Neural-network predictions for real and hypothetical materials (not simulated directly).

crystal	functional	remark	Schottky barrier height for electrons [eV]
ZnSnP2(110) [I-42d] covered by Bi(01-12) [R-3m], lattice match 4	ML-r2SCAN+rVV10 with HSE06 band edges	this method failed a lab check	1.00
Na2PtO2(010) [Immm] covered by Ni3Sn4(001) [C2/m]	ML-r2SCAN+rVV10 with HSE06 band edges	this method failed a lab check	1.62
Pnma SrRuO3(100) on F-43m CdTe(110)	ML-r2SCAN+rVV10 with HSE06 band edges	this method failed a lab check	0.41
Li2Se(111) [Fm-3m] covered by NiSi2(111) [Fm-3m], lattice match 2	ML-r2SCAN+rVV10 with HSE06 band edges	this method failed a lab check	1.89
CaSe(100) [Fm-3m] covered by VNi3(001) [I4/mmm]	ML-r2SCAN+rVV10 with HSE06 band edges	this method failed a lab check	0.45
K2PtCl4(001) [P4/mmm] covered by TiN(100) [Fm-3m]	ML-r2SCAN+rVV10 with HSE06 band edges	this method failed a lab check	0.73
CaZrO3(010) [Pnma] covered by FeCo(110) [Pm-3m]	ML-r2SCAN+rVV10 with HSE06 band edges	this method failed a lab check	2.04
LaCuOS(001) [P4/nmm] covered by Sb2Te(0001) [P-3m1]	ML-r2SCAN+rVV10 with HSE06 band edges	this method failed a lab check	2.23
MgGeAs2(110) [I-42d] covered by IrO2(110) [P4_2/mnm], lattice match 2	ML-r2SCAN+rVV10 with HSE06 band edges	this method failed a lab check	1.01
SrTiO3(110) [Pm-3m] covered by VRh3(100) [Pm-3m]	ML-r2SCAN+rVV10 with HSE06 band edges	this method failed a lab check	0.15
AlN(10-10) [P6_3mc] covered by NbRu(101) [P4/mmm]	ML-r2SCAN+rVV10 with HSE06 band edges	this method failed a lab check	2.71
Te(10-10) [P3_121] covered by MoSi2(001) [I4/mmm]	ML-r2SCAN+rVV10 with HSE06 band edges	this method failed a lab check	0.33